Compound	Space group	Functional	Bulk resistivity at room temperature [micro-ohm cm]
RbCu$_2$S$_2$	P3m1	ML-r2SCAN	40.4